Properties predicted by machine learning for possibly hypothetical materials.

crystalline W₃Ta/a-ZrO₂ stack / ML-DFT-r2SCAN (remark: a learned potential made the glass; this method failed a lab check) / effective work function 3.9 eV
Ir₃Fe/a-ZrO₂ stack / ML-DFT-r2SCAN (remark: a learned potential made the glass; this method failed a lab check) / effective work function 4.7 eV
crystalline Zn₃YN₄/a-Al₂O₃ stack, with 4.5 O/nm² at the interface / ML-DFT-r2SCAN (remark: a learned potential made the glass; this method failed a lab check) / effective work function 4.5 eV
largely disordered CdZr/a-Al₂O₃ stack / ML-DFT-r2SCAN (remark: a learned potential made the glass; this method failed a lab check) / effective work function 3.6 eV
Ca3Mg on amorphous SiO2 / ML-DFT-r2SCAN (remark: a learned potential made the glass; this method failed a lab check) / effective work function 3.0 eV
crystalline Ti3YN4 on amorphous Al2O3 with 2 O/nm² between them / ML-DFT-r2SCAN (remark: a learned potential made the glass; this method failed a lab check) / effective work function 4.0 eV
TaRu on amorphous ZrO2 / ML-DFT-r2SCAN (remark: a learned potential made the glass; this method failed a lab check) / effective work function 4.0 eV
AuIr/a-ZrO₂ stack / ML-DFT-r2SCAN (remark: a learned potential made the glass; this method failed a lab check) / effective work function 4.8 eV
crystalline NbTaC2 on amorphous HfO2 with 2 O/nm² between them / ML-DFT-r2SCAN (remark: a learned potential made the glass; this method failed a lab check) / effective work function 4.8 eV
Ru₃Al/a-ZrO₂ stack / ML-DFT-r2SCAN (remark: a learned potential made the glass; this method failed a lab check) / effective work function 4.3 eV
crystalline NbW/a-HfO₂ stack / ML-DFT-r2SCAN (remark: a learned potential made the glass; this method failed a lab check) / effective work function 3.9 eV
Cr₃Ti/a-HfO₂ stack / ML-DFT-r2SCAN (remark: a learned potential made the glass; this method failed a lab check) / effective work function 3.8 eV
Ag₃Ca/a-Al₂O₃ stack / ML-DFT-r2SCAN (remark: a learned potential made the glass; this method failed a lab check) / effective work function 3.4 eV
Ca₃Pd/a-HfO₂ stack / ML-DFT-r2SCAN (remark: a learned potential made the glass; this method failed a lab check) / effective work function 3.2 eV
BeZr on amorphous ZrO2 with 2 O/nm² between them / ML-DFT-r2SCAN (remark: a learned potential made the glass; this method failed a lab check) / effective work function 3.6 eV
MoSc/a-SiO₂ stack / ML-DFT-r2SCAN (remark: a learned potential made the glass; this method failed a lab check) / effective work function 3.3 eV
crystalline Be₃TiN₄/a-HfSiO₄ stack / ML-DFT-r2SCAN (remark: a learned potential made the glass; this method failed a lab check) / effective work function 4.2 eV
AlBe on amorphous HfSiO4 / ML-DFT-r2SCAN (remark: a learned potential made the glass; this method failed a lab check) / effective work function 3.9 eV
Si₃Hf/a-SiO₂ stack / ML-DFT-r2SCAN (remark: a learned potential made the glass; this method failed a lab check) / effective work function 4.2 eV
Cd₃Ta/a-ZrO₂ stack, with 7 O/nm² at the interface / ML-DFT-r2SCAN (remark: a learned potential made the glass; this method failed a lab check) / effective work function 4.5 eV
Nb₃Zn/a-ZrO₂ stack / ML-DFT-r2SCAN (remark: a learned potential made the glass; this method failed a lab check) / effective work function 3.9 eV
Co₃Ir/a-Al₂O₃ stack / ML-DFT-r2SCAN (remark: a learned potential made the glass; this method failed a lab check) / effective work function 4.6 eV
Si/a-Al₂O₃ stack / ML-DFT-r2SCAN (remark: a learned potential made the glass; this method failed a lab check) / effective work function 3.9 eV
crystalline RuW on amorphous HfSiO4 with 7 O/nm² between them / ML-DFT-r2SCAN (remark: a learned potential made the glass; this method failed a lab check) / effective work function 5.3 eV
crystalline PtRu/a-HfO₂ stack, with 4.5 O/nm² at the interface / ML-DFT-r2SCAN (remark: a learned potential made the glass; this method failed a lab check) / effective work function 5.6 eV
crystalline Nb₃HfC₄/a-SiO₂ stack / ML-DFT-r2SCAN (remark: a learned potential made the glass; this method failed a lab check) / effective work function 4.0 eV
Ir3Zr on amorphous ZrO2 / ML-DFT-r2SCAN (remark: a learned potential made the glass; this method failed a lab check) / effective work function 4.4 eV
Pt3Ti on amorphous SiO2 / ML-DFT-r2SCAN (remark: a learned potential made the glass; this method failed a lab check) / effective work function 4.7 eV
Rh₃Mn/a-Al₂O₃ stack / ML-DFT-r2SCAN (remark: a learned potential made the glass; this method failed a lab check) / effective work function 4.7 eV
TaW/a-ZrO₂ stack / ML-DFT-r2SCAN (remark: a learned potential made the glass; this method failed a lab check) / effective work function 4.0 eV
crystalline Hf₃AlN₄/a-HfSiO₄ stack / ML-DFT-r2SCAN (remark: a learned potential made the glass; this method failed a lab check) / effective work function 4.6 eV
W₃Sn/a-SiO₂ stack / ML-DFT-r2SCAN (remark: a learned potential made the glass; this method failed a lab check) / effective work function 4.4 eV